Estimates from a network trained on simulations for real and hypothetical materials (not first-principles results)

## Na(110) on Al2O3(0001) (corundum structure)
ML-r²SCAN+rVV10 with HSE06 band edges results
electron barrier: 3.02 eV

## TiN(001) bonded to wolframite-structured ZnWO4(010)
ML-r²SCAN+rVV10 with HSE06 band edges results
electron barrier: 0.16 eV

## Sb(0001) bonded to litharge-structured SnO(001)
ML-r²SCAN+rVV10 with HSE06 band edges results
electron barrier: -0.08 eV

## Os(0001) bonded to antifluorite-structured Li2O(110)
ML-r²SCAN+rVV10 with HSE06 band edges results
electron barrier: 3.74 eV